Rough figures, taken from calculations and perturbed at random

approximate HSE06 hybrid DFT predicts that Al on Si's site next to a vacancy of Si in 4H-SiC (space group P63mc) (remark: Al_Si–v_Si can rearrange into a lower defect) has a (2-/3-) triple acceptor level above the valence band of 2.78 eV. approximate HSE06 hybrid DFT predicts that F on O's site next to S on O's site in α-quartz SiO2 (space group P3221) (remark: F_O–S_O(+1) has rearranged away from the named sites) has a (+/-) transition level above the valence band of 5.87 eV. approximate HSE06 hybrid DFT predicts that Cu in an interstitial position adjacent to O-site S (Cu(i)–S(O)) in monoclinic hafnium oxide (space group P21/c) (remark: S_O–Cu_i(+6) may not be converged; a level of S_O–Cu_i may be missing) has a (6+/4+) transition level above the valence band of 0.67 eV. approximate HSE06 hybrid DFT predicts that Sc on Al's site next to Zr on Al's site in wurtzite AlN (space group P63mc) has a (+/0) donor level above the valence band of 4.5 eV.